rhombohedral Sc2(CN2)3 (R-3c, no. 167), Va_Sc^{0}, Sc-rich chemical potentials
functional: ML-r²SCAN
ΔEf: 11.63 eV

La4Pt2In5 (P2/m), neutral La vacancy, La-rich
functional: ML-r²SCAN
ΔEf: 2.86 eV

orthorhombic ZrNbWN5 (Pbca, no. 61), Va_N^{0}, N-rich chemical potentials
functional: ML-r²SCAN
ΔEf: 1.80 eV

orthorhombic NaNb8O14 (Pbam, no. 55), Va_Na^{0}, Na-rich chemical potentials
functional: ML-r²SCAN
ΔEf: 1.97 eV